| compound | symmetry | method | elastic constant C13 [GPa] |
|---|---|---|---|
| CaZnSnSe4 | I-4 | ML-r2SCAN+rVV10 and r2SCAN | 27 |
| Y3IrO | R-3c | ML-r2SCAN meta-GGA | 74 |
| LaIrSb | Pnma | ML-r2SCAN meta-GGA | 83 |
| C7H13Cl3HgO2 | Cc | ML-r2SCAN+rVV10 | 9 |